Machine-learning estimates, not calculations

Within ML-estimated r2SCAN+rVV10, P6/mmm ZrB2(11-20) on I4/m Ti5Te4(110) is found to have a separation work of 1.86 J m⁻².
Within ML-estimated r2SCAN+rVV10, Pt₃Ge(112) deposited on GaP(110) (remark: this method failed a lab check: work of separation) is found to have a separation work of 2.25 J m⁻².
TiPtGe(110) deposited on KPrS₂(101̄4) was studied in ML-estimated r2SCAN+rVV10, where its separation work equals 1.18 J m⁻².
Within ML-estimated r2SCAN+rVV10, TiAl₃(001) deposited on Nb₂Se₉(001) (remark: this method failed a lab check: work of separation) is found to have a separation work of 2.07 J m⁻².